trigonal cesium magnesium tin chloride Cs₃Mg₂SnCl₉ [P-3m1]; ML-r2SCAN+rVV10; hole effective mass along the c axis: 2.93 m_0
monoclinic cesium indium telluride CsIn₅Te₈ [P2]; ML-r2SCAN+rVV10; hole effective mass along the c axis: 2.88 m_0